Output of a DFT surrogate for materials that may not exist (not simulated directly)

Formula; Space group; System; Theory; Remark; Ionization energy [eV]
Mo2Bi2O9; Pbcn, no. 60; (001)-oriented surface, from the bulk band edges; ML-HSE06; -; 8.3
CaB2O4; P2_1/c, no. 14; (10-2)-oriented surface, from the bulk band edges; ML-HSE06; -; 7.6
HfSr4Sb4; P4_2/nmc, no. 137; (100)-oriented surface, from the bulk band edges; ML-HSE06; -; 4.1
Sc5Gd6La9O30; C2/c, no. 15; (010)-oriented surface, from the bulk band edges; ML-r2SCAN; -; 4.3
Sn4BaTe5; Immm, no. 71; (121)-oriented surface, from the bulk band edges; ML-r2SCAN+rVV10; -; 4.0
UCs2As4S10; I4/mmm, no. 139; (001)-oriented surface, from the bulk band edges; ML-HSE06; -; 5.3
KCN; C2, no. 5; (110)-oriented surface, from the bulk band edges; ML-r2SCAN; -; 5.9
Sr5MgO6; C2/m, no. 12; (100)-oriented surface, from the bulk band edges; ML-r2SCAN; -; 3.8
VF2; P-3m1, no. 164; (10-11)-oriented surface, from the bulk band edges; ML-HSE06; -; 5.1
YTlO2; Pnma, no. 62; (100)-oriented surface, from the bulk band edges; ML-r2SCAN+rVV10; -; 4.9
FeDy2SbO7; Imma, no. 74; (011)-oriented surface, from the bulk band edges; ML-HSE06; 4f levels left out; 6.7
Al2MgO4; R3m, no. 160; (01-15)-oriented surface, from the bulk band edges; ML-r2SCAN; -; 6.6